These calculated values have been blurred a little, so none is exact

According to approximate HSE06, a single Sn atom replacing Ga and Li on the Ga sublattice on neighbouring sites in beta-Ga2O3 in C2/m has a complex binding energy, Li_Ga(+1) + Sn_Ga(+1) → Li_Ga–Sn_Ga(+2) of -0.32 eV.